# Properties predicted by machine learning (not calculations)

ML-r2SCAN+rVV10 predicts that the La10Ge2O3N5 (0 0 1) surface [C2/m, No. 12] has an electron work function of 2.53 eV.
ML-r2SCAN+rVV10 predicts that InPtH2Cl8 [P-1] has a hole mass of 6.9 m_e.
ML-r2SCAN+rVV10 predicts that the chalcopyrite BeGeAs2 (1 1 6) surface has a surface energy γ of 1.14 J/m2.
ML-DFT-r2SCAN gives KCs5F6 [P-1, No. 2] a predicted Eg of 6.16 eV.
ML-r2SCAN with HSE06 band edges gives substitutional F on the O site (F(O)) in LaSb5O12 [R-3m, No. 166] (in the growth environment that most promotes this defect) (remark: further charges may be stable) a defect formation energy E^f for a mid-gap Fermi level of 0.57 eV.
ML-r2SCAN+rVV10 predicts that an I-42d ZnSnP2(110)/R-3m Bi2Se3(0001) junction (remark: this method failed a lab check) has a separation work of 0.30 J/m2.
ML-r2SCAN+rVV10 predicts that Ag2CdO(CO3) [Pmma, No. 51] has an electron band mass of 0.45 m_e.
ML-DFT-r2SCAN gives a dilute Ru solute in Ti [P63/mmc] a ΔH_sol (elemental solute reference) of -0.23 eV.
an ML model of the study of a defect (r2SCAN, against HSE06's band edges) predicts that substitutional Ti on the N site (Ti(N)) in Sr4N6O19 [I23, No. 197] (remark: further charges may be stable) has an E_f(defect) at EF = (EV + EC)/2 for the most favorable chemical potentials of 3.00 eV.
ML-DFT-r2SCAN gives Mg2Ni5Si4 [Fmmm, No. 69] a plasma energy of 4.13 eV.
ML-DFT-r2SCAN gives the (013) surface of Ir2Si [Pnma] an electron work function of 5.15 eV.
ML-DFT-HSE06 gives substitutional S on the P site (S(P)) in CaP10 [P-1, No. 2] (remark: further charges may be stable) a (+/0) defect level above the top of the valence band of 1.05 eV.
ML-r2SCAN+rVV10 gives WAs4O13 [P-1, No. 2] a bulk modulus K of 76 GPa.
ML-DFT-r2SCAN gives Y4NiAg3 [P4/mmm, No. 123] a shear elastic modulus of 29.7 GPa.
ML-r2SCAN+rVV10 gives amorphous Si60Al27Zr13 oxide (remark: a learned potential made the glass) a ΔEf of -3.09 eV per atom.
ML-r2SCAN+U predicts that Ge3O5 [Cc, No. 9] has a shear elastic modulus of 41.9 GPa.